Machine-learning estimates, not calculations

At the surrogate HSE06 level, substitutional Te on the O site and the Al_Sn substitutional defect side by side in tetragonal rutile SnO2 shows a neutral complex dissociation energy of 1.68 eV.

According to ML-HSE06, Sn in place of one Ga atom paired with interstitial Co in wurtzite GaN (P63mc) (remark: shallow levels aren't counted) has a +2/+1 charge-state transition energy above the VBM of 2.99 eV.

At the ML-HSE06 level, a single Cu interstitial in the first coordination shell of interstitial Be in θ-Al2O3 (C2/m) shows a binding energy with the Fermi level at mid-gap of -0.72 eV.

According to ML-predicted HSE06, the 1NN complex of interstitial F with S at a site normally held by O in monoclinic ZrO2 (P21/c) has a fixed-charge binding energy for S_O(+6) + F_i(-1) → S_O–F_i(+5) of 2.56 eV.

At the ML-predicted r2SCAN level, migration of interstitial I in La2O3 (P-3m1) (hexagonal, charge -1) shows a migration barrier of 0.98 eV.

At the ML-HSE06 level, Na on the In site beside a Mg atom occupying a Ga site in CuAu-I ordered InGaAs2 (P-4m2) (an ordered alloy) shows a pair binding energy (Mg_Ga(-1) + Na_In(-2) → Mg_Ga–Na_In(-3)) of -0.66 eV.

According to ML-estimated HSE06, In substituting for Si paired with Li at a Si site in β-Si3N4 (P63/m) has a stabilization energy of the pair in In_Si(0) + Li_Si(0) → In_Si–Li_Si(0) of 1.06 eV.

According to estimated HSE06, B on Sc's site next to interstitial H in cubic Sc2O3 (Ia-3) has a neutral-state association energy of 1.68 eV.

According to ML-estimated HSE06, a complex of the Ta-on-Zn substitution and N at a site normally held by O at nearest-neighbour separation in crystalline InGaZnO4, with Ga and Zn ordered in rows has a binding energy for E_F pinned at the valence band's top of -2.8 eV.

According to ML-HSE06, interstitial Na next to interstitial vanadium (V, which isn't a vacancy) in α-quartz SiO2 (P3221) (remark: shallow levels aren't counted) has a charge-state transition level (2+/1+) referenced to the VBM of 4.18 eV.

At the surrogate HSE06 level, the In_Si-Pt_C complex in 4H-SiC shows a binding energy, neutral complex from neutral partners of 2.25 eV.

According to ML-HSE06, As on Ge's site next to interstitial Co in diamond-cubic Ge (Fd-3m) (remark: shallow levels aren't counted) has a ε(+2/+1) referenced to the valence band edge of 0.59 eV.

At the surrogate HSE06 level, a complex of substitutional Ga on the Si sublattice and a Ga_Si substitution in orthorhombic Si2N2O (remark: shallow levels aren't counted) shows a depth of the -1/-2 level below the CBM of 4.64 eV.

According to surrogate HSE06, C substituting for Sr beside Br on the O site in tetragonal SrTiO3 has an equilibrium binding energy at the host's own trapped hole's level of 0.74 eV.

At the surrogate HSE06 level, one As atom in place of a host Si atom with a single In atom replacing Ge as its nearest neighbour in zinc-blende SiGe (an ordered alloy) shows a charge-conserving binding energy for As_Si(+1) + In_Ge(-1) → As_Si–In_Ge(0) of 0.65 eV.

At the ML-HSE06 level, the nearest-neighbour configuration of the Cu_i defect and Hf on the In sublattice in bixbyite In2O3 (Ia-3) shows a fixed-charge binding energy for Hf_In(+1) + Cu_i(+2) → Hf_In–Cu_i(+3) of -0.71 eV.

At the surrogate HSE06 level, the Y_Ge substitutional defect adjacent to the C_O substitutional defect in rutile GeO2 (P42/mnm) shows a E_B (neutral) of 1.92 eV.

At the surrogate HSE06 level, a complex of N replacing an O atom and Sn at a Hf site in polar orthorhombic HfO2 shows a fixed-charge binding energy (q = +5) of 0.69 eV.

At the estimated HSE06 level, the Mg_Zn-Cu_i complex in sphalerite ZnSe (remark: shallow levels aren't counted) shows a charge transition level (+1/-1) below the conduction band minimum of 0.1 eV.

According to ML-estimated HSE06, I migration by the interstitial mechanism in ZnO (P63mc) (wurtzite, charge +1) has a migration barrier of 0.74 eV.

At the estimated HSE06 level, the -2 state of N on interstitial sites in ZnTe (F-43m) (zinc-blende) shows a hopping barrier for long-range diffusion of 1.19 eV.

At the ML-estimated HSE06 level, Al on Si's site next to Mn on Hf's site in hafnon (HfSiO4) shows a binding energy (positive if they attract) (Al_Si(-1) + Mn_Hf(0) → Al_Si–Mn_Hf(-1)) of 0.25 eV.

According to surrogate r2SCAN, F_int, q = +1 in Cu2O (cuprite) has an activation energy for migration of 1.04 eV.

At the ML-predicted HSE06 level, the nearest-neighbour pair of the In_La substitutional defect and a single N atom replacing O in rhombohedral perovskite LaAlO3 shows a defect-pair binding energy for In_La(0) + N_O(0) → In_La–N_O(0) of 0.25 eV.

According to ML-predicted HSE06, the Sc_W-Ni_i pair in bulk 2H-WSe2 (remark: shallow levels aren't counted) has a position of the +1/0 level above the VBM of 0.11 eV.

At the ML-HSE06 level, the Cu-on-Zr substitution and a single Co interstitial on neighbouring sites in HfZrO4 (Pc) (an ordered alloy) shows a complex binding energy, Cu_Zr(-2) + Co_i(+2) → Cu_Zr–Co_i(0) of 1.82 eV.

At the estimated HSE06 level, the Ti_Ga substitutional defect immediately neighbouring W on the Ga sublattice in β-Ga2O3 (remark: shallow levels aren't counted) shows a ε(+2/+1) − E_V of 3.17 eV.

At the ML-predicted HSE06 level, Ti in interstitial configuration, q = 0 in MgO (Fm-3m) (rock-salt) shows a kinetic barrier to long-range diffusion of 0.66 eV.

According to ML-predicted HSE06, the Hf_Mo-Sc_Mo pair in 2H-MoS2 (P63/mmc) has an energy gain upon Hf_Mo(-2) + Sc_Mo(-1) → Hf_Mo–Sc_Mo(-3) of -0.71 eV.

According to surrogate HSE06, substitutional S on the C site immediately neighbouring an extra Mn atom between lattice sites in diamond has a binding energy (attraction positive) for S_C(0) + Mn_i(+1) → S_C–Mn_i(+1) of 2.45 eV.

At the ML-predicted r2SCAN level, the 0 state of Be in interstitial configuration in AlN (P63mc) (wurtzite) shows a migration barrier of 1.22 eV.

At the estimated r2SCAN level, Pt substituting Ti and migrating via a Ti vacancy in rock-salt TiC shows a migration energy of 5.09 eV.